A fitted model's guesses for known or invented materials:

ML-HSE06 run on monoclinic LaAcGaN3 (space group C2/c, #15), O_{N} (remark: further charges may be stable) finished: charge-state transition level (0/+) referenced to the VBM = 2.59 eV
ML-DD-RSH-CAM run on BaSr2O3 (space group Immm), La on Sr's site (remark: further charges may be stable) finished: charge-state transition level (0/+) referenced to the VBM = 5.40 eV
ML-r²SCAN+rVV10 with HSE06 band edges run on monoclinic PuB2O6 (space group C2, #5), V_{B} (remark: further charges may be stable) finished: charge-state transition level (0/+) referenced to the VBM = 1.20 eV
ML-HSE06 run on rhombohedral RbTmO2 (space group R-3m, #166), Zr_{Tm} (remark: further charges may be stable; 4f levels left out) finished: charge-state transition level (0/+) referenced to the VBM = 4.80 eV
ML-HSE06 run on monoclinic K2CdSnTeSeS2 (space group Cm, #8), Sn_{K} (remark: further charges may be stable) finished: charge-state transition level (0/+) referenced to the VBM = 1.41 eV
ML-HSE06 run on Ba3(BO3)As (space group P63/mmc), Al on B's site (remark: further charges may be stable) finished: charge-state transition level (0/+) referenced to the VBM = 0.01 eV
ML-HSE06 run on tetragonal Zn2SnSiP4 (space group I-4, #82), V_{P} (remark: further charges may be stable) finished: charge-state transition level (0/+) referenced to the VBM = 0.93 eV
ML-r²SCAN with HSE06 band edges run on triclinic Be5Al6O14 (space group P1, #1), Al_{Be} (remark: further charges may be stable) finished: charge-state transition level (0/+) referenced to the VBM = 6.94 eV
ML-r²SCAN with HSE06 band edges run on monoclinic GaNbO4 (space group C2/m, #12), F_{O} (remark: further charges may be stable) finished: charge-state transition level (0/+) referenced to the VBM = 4.06 eV
ML-DD-RSH-CAM run on orthorhombic CuNbS3 (space group Pnma, #62), Fe_{Nb} (remark: further charges may be stable) finished: charge-state transition level (0/+) referenced to the VBM = 0.06 eV
ML-HSE06 run on monoclinic HgZn2Se3 (space group Cc, #9), Zn_{i} (remark: further charges may be stable) finished: charge-state transition level (0/+) referenced to the VBM = 1.43 eV
ML-r²SCAN+rVV10 with HSE06 band edges run on tetragonal ordered In0.75Al0.25Sb (space group I-42m, #121), Si_{In} (remark: further charges may be stable) finished: charge-state transition level (0/+) referenced to the VBM = 0.85 eV
ML-HSE06 run on tetragonal Mg2ZnN2 (space group I4/mmm, #139), Mg_{i} (remark: further charges may be stable) finished: charge-state transition level (0/+) referenced to the VBM = 1.38 eV
ML-r²SCAN+rVV10 with HSE06 band edges run on tetragonal ordered Hg0.5Zn0.5Te (space group I-42d, #122), Hg_{Te} (remark: further charges may be stable) finished: charge-state transition level (0/+) referenced to the VBM = 0.59 eV
ML-DD-RSH-CAM run on AlP2 (space group P21/c), S on P's site (remark: further charges may be stable) finished: charge-state transition level (0/+) referenced to the VBM = 1.18 eV
ML-r²SCAN+rVV10 with HSE06 band edges run on tetragonal ordered Hg0.25Cd0.75S (space group P-4m2, #115), S_{Cd} (remark: further charges may be stable) finished: charge-state transition level (0/+) referenced to the VBM = 0.71 eV